This document contains no calculations or measurements, only machine-learned estimates of what each named method would give. Some random noise has been added.

Checked the ML-estimated HSE06 binding energy (positive if they attract) (between neutral defects) for Zr on Ti's site next to interstitial Mo in anatase TiO2 (I41/amd) and got 0.4 eV.
ML-estimated HSE06 | a nearest-neighbor O<sub>P</sub>–Be<sub>Ga</sub> pair in GaP | binding energy (positive if they attract) (between neutral defects) | about 1.9 eV
The entry for fluorine in an interstitial position neighboring strontium substituting for indium in bixbyite In2O3 records the ML-estimated HSE06 E_bind for neutral defects (energy cost of separating the pair) as 0.3 eV.
Within ML-estimated HSE06, the binding energy (positive if they attract) (between neutral defects) for interstitial Al next to interstitial F in β-Ga2O3 (C2/m) comes to 4.8 eV.
The ML-estimated HSE06 data give the complex binding energy (neutral defects, energy cost of separating the pair) for C on In's site next to Ti on In's site in bixbyite In2O3 (Ia-3) as 0.5 eV.
For the complex formed by a tungsten interstitial and a gold interstitial in monoclinic ZrO$_2$ (P2$_1$/c), we find the ML-estimated HSE06 pair binding energy (isolated defects minus complex) for neutral pair from neutral constituents to be about 3.1 eV.
The ML-estimated HSE06 value of the binding energy for neutral defects (positive if bound) for Li incorporated on the Al sublattice adjacent to an interstitial S atom in alpha-alumina (R-3c) is 3.65 eV.
The ML-estimated HSE06 functional places the E_bind for neutral defects (> 0 is attractive) for Li_{B}-Zr_{i} in zinc-blende BN at 8.9 eV.
With exchange and correlation described by ML-estimated HSE06, the binding energy of the complex for neutral pair from neutral constituents (energy cost of separating the pair) for interstitial Co next to interstitial Ni in anatase TiO2 (I41/amd) is 0.3 eV.
For the complex binding energy for neutral defects (positive if bound) for Co incorporated on the Ti sublattice complexed with Cl in an interstitial position in tetragonal SrTiO3, the ML-estimated HSE06 value is 1.4 eV.
For a system consisting of a defect pair of copper replacing zinc and a carbon interstitial defect (Cu_Zn–C_i) in cubic zinc sulfide, the ML-estimated HSE06 binding energy (positive if they attract) (between neutral defects) is 2.3 eV.
Method: ML-estimated HSE06; property: binding energy (positive if they attract) (between neutral defects); structure: the complex formed by cobalt substituting for gallium and a gallium vacancy (CoGa–VGa) in GaN; value: about 1.5 eV.
Q: What is the ML-estimated HSE06 complex binding energy (neutral defects, > 0 is attractive) for Pd on B's site next to interstitial Pd in cubic BAs (F-43m)? A: 1.66 eV.
